hexagonal AlV2B6 (P6/mmm) by ML-r2SCAN -> ωp 3.88 eV
Pt3Sn(111) on MgF2(110) (rutile structure) by ML-r²SCAN+rVV10 with HSE06 band edges -> n-type Schottky barrier height 3.29 eV
(11-20) rhombohedral Al3SrN3 surface (R3m) by ML-r2SCAN -> γ_surf 1.23 J/m^2
CdTe–ZnMgTe (Zn fraction 0.1875) heterointerface, strained to In0.3125Ga0.6875Sb (001) by ML-HSE06+SOC (remark: this method failed a lab check) -> valence band offset Ev(CdTe) − Ev(Zn0.1875Mg0.8125Te) 0.66 eV
orthorhombic GaPt2Zr2 (Immm) by ML-r2SCAN -> estimated band gap Eg 0.00 eV
orthorhombic CuCr3O (Pnma) by ML-r2SCAN -> bulk elastic modulus 128 GPa
(100) monoclinic Na2Si7As6 surface (P2_1/m) by an ML model of the study of adsorption in HSE06+D4 (starting from r²SCAN's structures) -> energy of adsorption of sulfur from D4-corrected HSE06 -0.24 eV
(111) tetragonal Ga5Ti3Ba surface (P4/mmm) by ML-r2SCAN -> work function φ 3.45 eV
monoclinic CdCa2O3 (C2/c), neutral V_{O} center, O-rich regime by ML-r²SCAN+U -> formation energy 4.92 eV
Au3Ge4 (C2/m) by ML-r²SCAN+rVV10 -> ΔEf 0.08 eV per atom
WN/AlGaSb2(110) interface by ML-r2SCAN -> interface energy E_int -1.23 J/m^2
(107) tetragonal In2NiZn2O6 surface (I4/mmm), from the bulk band edges by ML-HSE06 -> ionization energy 6.18 eV
orthorhombic ZnCd3O4 (Pmn2_1), Li_{Cd} center by ML-r²SCAN with HSE06 band edges (remark: further charges may be stable) -> (+/0) donor level above the valence band 0.08 eV
monoclinic VLa3As2O12 (P2/c) by ML-r²SCAN+rVV10 -> shear modulus of elasticity 44.9 GPa
(001) orthorhombic FeBa3 surface (Cmcm) by ML-r2SCAN -> work function φ 2.34 eV
monoclinic SnInSe2Br (C2/m) by ML-r²SCAN+rVV10 -> electron band mass 0.35 m₀
Sc3Ti on top of amorphous Al2O3 by ML-r2SCAN (remark: a learned potential made the glass; this method failed a lab check) -> WF_eff 3.44 eV
tetragonal TiLi4Se4 (I-42m) by ML-r2SCAN -> high-frequency dielectric constant ε∞ (r2SCAN) 4.52
rhombohedral CeCs8O6 (R-3) by ML-r2SCAN -> shear modulus of elasticity 6.9 GPa
tetragonal HgKRbO2 (I4mm) by ML-HSE06 -> electronic part of the relative permittivity (εel) 2.90
orthorhombic Rh5YSb2 (Immm) by ML-r2SCAN -> bulk elastic modulus 162 GPa
(110) cubic Au3Sb5P6 surface (I-43m) by ML-r²SCAN+rVV10 -> γ_surf 0.69 J/m^2
monoclinic Rh4NiCo (C2/m) by ML-r2SCAN -> intrinsic resistivity at 300 K 13.6 μΩ cm
V3Sn(110)/MgF2(100) interface by ML-r²SCAN+rVV10 (remark: this method failed a lab check) -> work of separation W_sep 1.07 J/m^2
monoclinic GeOS (P2_1/c), Co_{Ge} center by an ML model of the study of a defect (r²SCAN+rVV10, against HSE06's band edges, with one trapped carrier's self-interaction removed) (remark: further charges may be stable) -> formation energy of the defect with the Fermi level at mid-gap, under growth conditions that favour it 2.32 eV
(0001) hexagonal copper surface (P6_3/mmc) by ML-RPBE -> DFT (RPBE) adsorption energy for C* 3.76 eV
MgSi8C8 (R-3m) by ML-r2SCAN -> ΔEf -0.23 eV per atom
amorphous Be2Ga2O5 on 4H-SiC by ML-r²SCAN with hybrid band edges (remark: a learned potential made the glass; this method failed a lab check) -> conduction band offset (Be2Ga2O5 relative to 4H-SiC) 0.01 eV
amorphous Co-Ca-W (19 at.% Ca and 16 at.% W, balance Co) by ML-r2SCAN (remark: a learned potential made the glass) -> formation energy per atom 0.26 eV per atom
Ru(11-20)/monolayer SnSe2 contact by ML-r²SCAN+rVV10 with HSE06 band edges (remark: this method failed a lab check) -> n-type Schottky barrier height 0.32 eV
Rb2PtC2(10-10) covered by AlAs(110) by ML-r²SCAN+rVV10 with HSE06 band edges -> valence band offset Ev(AlAs) − Ev(Rb2PtC2) -1.65 eV
tetragonal SnAu2Lu2 (P4/mbm), Sn vacancy (V_{Sn}) diffusion, path: the easiest by ML-r²SCAN on a learned potential's paths -> diffusion energy barrier 1.39 eV